Machine-learning estimates, not calculations

Formula & Symmetry & System & Theory & Result \\
\hline
zinc-blende ZnS & F-43m & S vacancy as a nearest neighbour of Ga substituting for S & estimated HSE06 & equilibrium binding energy at the conduction band's bottom 0.22 eV \\
α-quartz GeO2 & P3121 & Nb substituting for Ge and K at an interstitial site side by side & ML-predicted HSE06 & binding energy of the neutral pair 1.75 eV \\
polar orthorhombic HfO2 & - & B on Hf's site next to La on Hf's site & ML-HSE06 & binding energy with the Fermi level at mid-gap 0.6 eV \\
BN & F-43m & Sc_B substitution next to W replacing a B atom & estimated HSE06 & binding energy evaluated at mid-gap 0.37 eV \\